Source of all values: a machine-learned model estimating the named method's output, not calculations or measurements. Some random noise has been added.

Turning to a layer of Ir(111) on a substrate of Nb2O5(110) with 8.2e14 atoms/cm² of silicon sandwiched between them (remark: this method failed a lab check: a work of adhesion's change between two substrates), the ML-predicted r²SCAN+rVV10 interfacial work of separation (both surfaces relaxed, impurity retained by the one that binds it more strongly) amounts to about 1.9 J/m^2.
Here the work of adhesion (energy per area to part the interface into relaxed surfaces, leaving the impurity where the energy is lower) for the interface between Ti(0001) and ZnF2(100) containing 8.2 atoms/nm² of chlorine (remark: not checked against measurements) is given by ML-predicted r2SCAN meta-GGA as 0.4 J/m^2.
For a system consisting of a complex of substitutional nitrogen and substitutional oxygen (N<sub>Ge</sub>–O<sub>Ge</sub>) in diamond-cubic germanium (Fd-3m, no. 227), the ML-predicted HSE06 hybrid DFT pair binding energy (neutral defects, positive = bound) is 1.3 eV.
Density functional theory with ML-predicted HSE06 hybrid DFT puts the pairing energy (> 0 is attractive) for neutral defects for F on Ge's site next to interstitial S in diamond-cubic Ge (Fd-3m) at 2.9 eV.
